Every entry in this file is a machine-learned estimate of what the listed functional would return, not a calculated or measured result. Some random noise has been added.

What does ML-r2SCAN give for the relaxed work of adhesion of the platinum(111)/Al2SiO5(001) (andalusite structure) interface with H at an areal density of 3.3 nm^-2 (remark: not checked against measurements)? 0.5 J/m^2.
In the case of the rhodium(111)-on-iridium oxide (101) (rutile structure) interface carrying 0.13 ML of Al (remark: not checked against measurements), the relaxed separation work from ML-r2SCAN is 2.15 J/m^2.
Turning to the tantalum(110)/aluminum fluoride (01-12) (rhombohedral trifluoride structure) stack with S at a coverage of 0.33 ML between the layers (remark: this method failed a lab check: a work of adhesion's change between two substrates), the ML-r²SCAN+rVV10 relaxed separation energy per unit area amounts to 0.9 J/m^2.
[ML-r²SCAN+rVV10] The relaxed interfacial work of separation for the nickel(001)/yttrium orthosilicate (001) (X2 oxyorthosilicate structure) interface with 1.0e15 S atoms per square centimetre (remark: this method failed a lab check: a work of adhesion's change between two substrates) is about 0.8 J/m^2.
The ML-r2SCAN number for the segregation energy (energy change on moving the dopant from inside the semiconductor to its most stable interface site) of P on a host lattice site where Y2Au meets SiGe(001) (remark: an idealized interface) is -1.8 eV.
For reference, the ML-r2SCAN interface segregation energy for an extra Ti atom between lattice sites at the interface of germanium(001) with an overlayer of a-Lu0.8Nb0.2O1.7 (remark: an idealized interface; a learned potential made the glass) is -3.5 eV.
Here the binding energy (neutral defects, positive = bound) for N replacing O adjacent to a vanadium interstitial in rutile GeO<sub>2</sub> is given by ML-HSE06 as 3.9 eV.
